Surrogate-model predictions

- monoclinic HfO2, complex formed by Li on the Hf site and Co at an interstitial site: surrogate HSE06 hybrid DFT binding energy for Li_Hf^{2-} + Co_i^{2+} ⇌ (Li_Hf-Co_i)^{0} (> 0 is attractive) 3.37 eV